Machine-learning estimates, not calculations

Calculations on Ta on the Hf sublattice and one W atom in place of a host Hf atom side by side in o-HfO2 (Pca21) with ML-HSE06 (remark: shallow levels aren't counted) yield a E_C − ε(-1/-3) of 1.03 eV.

With surrogate r2SCAN, we obtain for the -2 state of mobile interstitial S in ZrO2 (P42/nmc) (tetragonal) a migration barrier of 1.26 eV.

With ML-HSE06, we obtain for an I_C substitution next to Ni substituting for C in zinc-blende SiC (remark: shallow levels aren't counted) a thermodynamic 0/-1 level above the valence band of 2.21 eV.

Calculations on a copper interstitial beside a vacancy on the aluminum site in corundum (Al2O3) with ML-predicted HSE06 yield a Fermi-level-dependent binding energy at the valence band's top of 0.18 eV.

With ML-r2SCAN, we obtain for Ga(i) with charge 0 in SiO2 (α-quartz) a hopping barrier for long-range diffusion of 0.53 eV.

Calculations on interstitial Li next to interstitial N in wurtzite AlN with surrogate HSE06 yield a neutral binding energy of 4.25 eV.